the VCl₃ bilayer was studied in ML-r²SCAN+rVV10 (remark: this method failed a lab check), where its work of separation W_sep equals 0.20 J/m^2.